Learned estimates of DFT results.

Compound & Symmetry & Theory & Remark & Estimated band gap E_g [eV] \\
\hline
SnMnRhIr & F-43m & ML-r²SCAN & - & 0.0 \\
LiSm₂SbS₆ & Cmm2, no. 35 & ML-r2SCAN+U & 4f levels left out & 1.1 \\
MnAg₃Sn₂Au₆ & Pca2₁, no. 29 & ML-r²SCAN & - & 0.0 \\
indium dichloride (InCl₂) & R3m, no. 160 & ML-r2SCAN+D4 & - & 2.5 \\
Y7As3Se6 & P-31m & ML-r²SCAN & - & 0.6 \\
Sr₃Mn₂Ni₂O₈ & P1, no. 1 & ML-r2SCAN+U & - & 1.5 \\
Ni2PdPt2 & R-3m & ML-r²SCAN & - & 0.0 \\
ScInGePd₆ & P4̄3m, no. 215 & ML-r²SCAN & - & 0.0 \\